{"compound": "K2ULi2S6", "space_group": "C2/m", "method": "ML-r2SCAN+rVV10", "valence-band separation E_v1 − E_v2 within the VBM spin channel [eV]": 0.176}
{"compound": "ZnCoGeO4", "space_group": "P4122", "system": "T/K = 300", "method": "ML-r2SCAN+U", "median velocity of the phonons responsible for heat conduction [km s⁻¹]": 3.72}
{"compound": "BaSr7Ge16O40", "space_group": "P-1", "method": "ML-r2SCANh", "density [g/cm3]": 5.00}
{"compound": "In0.5625Ga0.4375As0.9375P0.0625/AlAs0.5625Sb0.4375 interface, (001) orientation, at the in-plane lattice constant of AlAs0.1875Sb0.8125", "method": "ML-HSE06+SOC", "predicted energy gap of AlAs0.5625Sb0.4375 [eV]": 1.34}
{"compound": "V4Ga3Fe2O18", "space_group": "Cm", "method": "ML-r2SCAN+U", "ΔE to next CB (same spin) [eV]": 0.18}
{"compound": "Hf2CrPd", "space_group": "P4/mmm", "method": "ML-r2SCAN", "first (lowest) plasmon energy [eV]": 13.4}
{"compound": "Nb2V3Ir", "space_group": "P63/mmc", "method": "ML-r2SCAN", "predicted E_gap with SO coupling [eV]": 0.00}
{"compound": "La2Ge6In", "space_group": "P-3m1", "method": "ML-r2SCAN", "C13 [GPa]": 47}
{"compound": "MoBe3", "space_group": "P63/mmc", "system": "point defect V_Be^{0}, Be-rich", "method": "ML-r2SCAN", "Δμ_tot [Bohr magnetons]": -0.01}
{"compound": "TiPtAg2", "space_group": "I-4m2", "method": "ML-r2SCAN", "Im ε_inter at ħω = 1.5 eV": 25.1}
{"compound": "In2Rh4O9", "space_group": "I4mm", "system": "T/K = 300", "method": "ML-r2SCAN", "lattice thermal conductivity [W/m·K]": 9.7}
{"compound": "Ge3Sb2(AsO4)6", "space_group": "R3", "method": "ML-r2SCAN", "density [g/cm3]": 4.38}
{"compound": "CaInNbO5", "space_group": "Ima2", "method": "ML-HSE06", "predicted min. direct gap [eV]": 4.26}
{"compound": "Sc3Ga3Mo4N3O25", "space_group": "P42nm", "system": "T/K = 300", "method": "ML-r2SCAN+U", "coherences' conductivity κ_C as a percentage of total lattice thermal conductivity": 22.0}
{"compound": "Y2Zn2Al3", "space_group": "Cmcm", "method": "ML-r2SCAN", "maximum plasma frequency [eV]": 3.92}
{"compound": "Rb3Na2PbF9", "space_group": "P-3m1", "method": "ML-r2SCAN shifted to the HSE06 gap", "V-number": 48.0}